Estimated by a model fitted to DFT

With ML-predicted HSE06, we obtain for B replacing a Hf atom paired with substitutional Lu on the Hf sublattice in monoclinic HfO2 a binding energy, neutral complex from neutral partners of 1.39 eV. Calculations on one Sb atom in place of a host Ga atom and Cl on the As sublattice side by side in zinc-blende GaAs [F-43m] with estimated HSE06 yield a binding energy (positive if they attract) (between neutral defects) of 1.19 eV.